Machine-learning estimates, not calculations

Task: estimate the ML-estimated HSE06 result for the 1NN complex of the N-on-O substitution with the C_O substitutional defect in periclase (MgO).
Answer: energy released by the reaction C_O(+3) + N_O(0) → C_O–N_O(+3) 3.63 eV

Q: What does ML-r2SCAN give for mobile interstitial He in the +2 charge state in Al2O3 (corundum)?
A: The long-range migration barrier is 2.65 eV.

Task: estimate the ML-predicted HSE06 result for a nearest-neighbor pair of interstitial Co and substitutional Ta on the Ga sublattice in hexagonal GaN.
Answer: binding energy for all-neutral constituents 0.54 eV

Q: What does surrogate HSE06 give for La on Hf's site next to interstitial F in monoclinic HfO2 (P21/c) (remark: shallow levels aren't counted)?
A: The E(+1/0) − E_VBM is 0.41 eV.

Task: estimate the ML-estimated HSE06 result for O in place of one C atom beside Bi at a C site in 4H-SiC (remark: shallow levels aren't counted).
Answer: depth of the +3/+1 level below the CBM 1.88 eV

Q: What does surrogate HSE06 give for the Se-on-Ge substitution adjacent to one Bi atom in place of a host Ge atom in diamond-cubic Ge (Fd-3m) (remark: shallow levels aren't counted)?
A: The E(+2/+1) − E_VBM is 0.18 eV.

Q: What does estimated HSE06 give for the F interstitial in the first coordination shell of Se on the As sublattice in cubic GaAs?
A: The pair binding energy for a Fermi level at the valence band's top is 0.02 eV.

Q: What does estimated DFT-HSE06 give for a vacancy of Se next to interstitial vanadium (V, which isn't a vacancy) in 2H-WSe2 (P63/mmc) (remark: shallow levels aren't counted)?
A: The (1+/0) CTL above the VBM is 0.97 eV.

Task: estimate the ML-predicted HSE06 result for a nearest-neighbor pair of tungsten substituting for zirconium and lanthanum substituting for zirconium in monoclinic ZrO2.
Answer: reaction energy gain for La_Zr(-1) + W_Zr(0) → La_Zr–W_Zr(-1) 0.18 eV

Q: What does surrogate HSE06 give for interstitial Fe atoms with charge 0 in SiO2 (α-quartz)?
A: The rate-limiting migration barrier is 0.37 eV.

Task: estimate the estimated HSE06 result for Cu at an interstitial site with the C_Ga substitutional defect as its nearest neighbour in beta-Ga2O3 (remark: shallow levels aren't counted).
Answer: +2/0 thermodynamic level (from VBM) 3.28 eV

Task: estimate the surrogate HSE06 result for O on As's site next to Zr on Al's site in zinc-blende AlAs (remark: shallow levels aren't counted).
Answer: E_C − ε(0/-1) 0.13 eV

Q: What does surrogate r2SCAN give for vacancy-mediated O_Ta (V_Ta partner) in bcc Ta?
A: The migration barrier is 0.98 eV.

Q: What does ML-HSE06 give for substitutional nickel on the boron sublattice paired with an iron atom at an interstitial site in h-BN?
A: The fixed-charge binding energy (q = +1) is 2.45 eV.

Q: What does ML-estimated HSE06 give for the V_Si-Ni_i pair in silicon?
A: The binding energy (positive if they attract) (v_Si(-1) + Ni_i(0) → v_Si–Ni_i(-1)) is 1.48 eV.

Task: estimate the ML-HSE06 result for Sc substituting for Al directly beside W occupying one Al site in wurtzite AlN (remark: shallow levels aren't counted).
Answer: 0/-1 level below the conduction band minimum 0.86 eV